Estimates for ideal, clean interfaces

Within ML-r2SCAN+rVV10, copper (100)/Ag3Sn (001) is found to have a work of separation of 2.43 J/m². Pm-3m YAg(110) on P63mc CdSe(11-20) was studied in ML-r2SCAN+rVV10 (remark: this method failed a lab check: work of separation), where its work of separation equals 1.71 J/m².